# Neural-network predictions (not calculations)

Calculations on v(Fe)^{×} in tetragonal FeNiSi4 (iron nickel silicide) in I4_1/amd (Fe-rich) with ML-r²SCAN yield a ΔE_f of 2.59 eV. Calculations on v(Lu)^{×} in triclinic CdLu4O7 (cadmium lutetium oxide) in P-1 (Lu-rich) with ML-r²SCAN yield a ΔE_f of 12.91 eV. With ML-r²SCAN+U, we obtain for Va(V)^{×} in cubic Ba2VWO6 (barium vanadium tungsten oxide) in Fm-3m (V-rich) a ΔE_f of 2.36 eV. With ML-r²SCAN, we obtain for v(Ni)^{×} in tetragonal Ni2 O1 Se1 in P-4m2 (Ni-rich) a ΔE_f of 0.69 eV. With ML-r²SCAN+rVV10, we obtain for v(Ba)^{×} in orthorhombic Al3 Ba1 Ge3 Pd26 in Cmcm (Ba-rich) a ΔE_f of 4.50 eV. Calculations on v(N)^{×} in monoclinic Ca5Ti2N6 (calcium titanium nitride) in C2/m (N-rich) with ML-r²SCAN yield a ΔE_f of 3.49 eV. Calculations on v(H)^{×} in monoclinic C17H15IrNO6 in C2/c (H-rich) with ML-r²SCAN+rVV10 yield a ΔE_f of 1.88 eV. With ML-r²SCAN, we obtain for v(N)^{×} in monoclinic C1 Ge6 N2 in C2/m (N-rich) a ΔE_f of 2.83 eV. Calculations on v(O)^{×} in hexagonal CuTa3O8 (copper tantalum oxide) in P-62m (O-rich) with ML-r²SCAN yield a ΔE_f of 4.90 eV. With ML-r²SCAN, we obtain for a neutral Al vacancy in Al5Ge3 in Cmcm (Al-rich) a ΔE_f of -0.03 eV. With ML-r²SCAN, we obtain for v(Te)^{×} in monoclinic La4AgTe3 (lanthanum silver telluride) in P2/c (Te-rich) a ΔE_f of 4.41 eV. Calculations on v(Na)^{×} in monoclinic Na2InIrS4 (sodium indium iridium sulfide) in P2/m (Na-rich) with ML-r²SCAN+rVV10 yield a ΔE_f of 2.66 eV. Calculations on a neutral O vacancy in Sr2B2O5 in Cmce (O-rich) with ML-HSE yield a ΔE_f of 6.00 eV. Calculations on v(Mg)^{×} in tetragonal Gd-Mg compound GdMg in P4/mmm (Mg-rich) with ML-r²SCAN yield a ΔE_f of 1.50 eV. Calculations on a neutral S vacancy in La2MnScS6 in P21/c (S-rich) with ML-r²SCAN+rVV10 yield a ΔE_f of 1.52 eV. With ML-r²SCAN+rVV10, we obtain for v(O)^{×} in monoclinic Cr2MoO5 (chromium molybdenum oxide) in C2/m (O-rich) a ΔE_f of 4.93 eV.